Machine-learning estimates, not calculations

Crystal, Functional, Remark, Work of separation [J m⁻²]
P-3m1 La2O3 (01-11)/P-6m2 InSe (0001) interface, surrogate r2SCAN+rVV10, -, 0.38
Fd-3m Ti2C (100)/Fd-3m TiW (100) [bcc (100)] interface, surrogate r2SCAN+rVV10, -, 4.91
P-62m Pd2Si (11-21)/P6_3/mmc Tc (0001) interface, surrogate r2SCAN+rVV10, -, 4.11
P6_3/mmc Hf (10-11)/Pm-3m ZrIr3 (100) interface, surrogate r2SCAN+rVV10, -, 6.62
Fe(110) on Al-ended Nb2AlC(0001) (211 MAX structure), surrogate r2SCAN+rVV10, "this method has passed no lab check, and failed one on pairs that react", 3.81
Ce (001) bonded to 4H-type SiC (11−20), surrogate r2SCAN+rVV10, this method failed its lab check, 3.23
F-43m InSb (110)/Fm-3m CoO (100) interface, surrogate r2SCAN+rVV10, -, 0.6
Pbcn W2C (010)/Pnma SrCaGe (001) interface, surrogate r2SCAN+rVV10, this method failed a lab check: work of separation, 2.17
Pm-3m Po(100) on I4/mmm Mn2Au(001), surrogate r2SCAN+rVV10, -, 2.07
P-6m2 WN (10-10)/I-42d CdSiAs2 (110) interface, surrogate r2SCAN+rVV10, this method failed a lab check: work of separation, 0.4
Fm-3m TbAs (100)/Pmmn Cu3Al (021) interface, surrogate r2SCAN+rVV10, -, 1.8
I4/mmm Pt2Si (100)/Cmcm VB (010) interface, surrogate r2SCAN+rVV10, -, 4.17
I4_1/amd Mo2N (100)/P-6m2 NbN (10-12) interface, surrogate r2SCAN+rVV10, -, 3.67
Fm-3m HfC(100) on P212121 As2O5(100), surrogate r2SCAN+rVV10, this method failed a lab check: work of separation, 2.31
Pm-3m PdCu3 (100)/Pnma GeSe (001) interface, surrogate r2SCAN+rVV10, this method failed a lab check: work of separation, 1.66
Fd-3m LaNi2 (111)/P4_2/mnm RuO2 (100) interface, surrogate r2SCAN+rVV10, -, 3.62
Fm-3m Rh (100)/P6_3/mmc Re (10-10) interface, surrogate r2SCAN+rVV10, -, 5.82
C2/m TaAs2 (20-1)/P6_3/mmc Zr (10-11) interface, surrogate r2SCAN+rVV10, -, 3.68
Pnma Sr3SiO (100)/R3m InSe (0001) interface, surrogate r2SCAN+rVV10, -, 0.75
Pm-3m VRh3(111) on F-43m InSb(111)A, surrogate r2SCAN+rVV10, this method failed a lab check: work of separation, 2.64
P6/mmm TiB2 (10-12)/P4/nmm Ta2Se (001) interface, surrogate r2SCAN+rVV10, -, 1.31
Cmmm CdUO4 (010)/I4_1/a ZrGeO4 (001) interface, surrogate r2SCAN+rVV10, -, 0.85
R-3m SrNiF6 (11-20)/Pnnm CaCl2 (100) interface, surrogate r2SCAN+rVV10, -, 0.52
P6_3/mmc Lu (10-11)/F-43m BeSe (110) interface, surrogate r2SCAN+rVV10, this method failed a lab check: work of separation, 1.44
P-3m1 La2O2Se (0001)/P4_2/nmc HfO2 (001) interface, surrogate r2SCAN+rVV10, -, 1.54
P4/mmm CuAu (110)/P-62m CaAgAs (10-10) interface, surrogate r2SCAN+rVV10, this method failed a lab check: work of separation, 2.31
Im-3m Li(100) on C2/m NbTe2(20-1), surrogate r2SCAN+rVV10, -, 1.54
TiAl (101) bonded to WSi2 (101), surrogate r2SCAN+rVV10, "this method has passed no lab check, and failed one on pairs that react", 3.45
P4_32_12 ZnP2 (001)/I4/mcm Ba3SiO5 (001) interface, surrogate r2SCAN+rVV10, -, 1.01
Cmcm YSi (001)/R-3m KPrTe2 (0001) interface, surrogate r2SCAN+rVV10, this method failed a lab check: work of separation, 0.34
P42/mnm IrO2(101) on P-3m1 CaMg2N2(10-11), surrogate r2SCAN+rVV10, this method failed a lab check: work of separation, 2.2
C2/m Ni3Sn4 (001)/Pnnm In4Se3 (010) interface, surrogate r2SCAN+rVV10, this method failed a lab check: work of separation, 0.69